# Neural-network predictions

Formula	Functional	Remark	Result
Si–K–Ge–O glass (24.5 at.% Si, 12.2 at.% K, 2.8 at.% Ge and 60.6 at.% O)	ML-r2SCAN+rVV10	a learned potential made the glass	per-atom formation energy -2.75 eV/atom
amorphous Si0.8B0.2O1.9 on InP	ML-r2SCAN with hybrid band edges	a learned potential made the glass; this method failed a lab check	conduction band offset (insulator relative to the semiconductor) 4.63 eV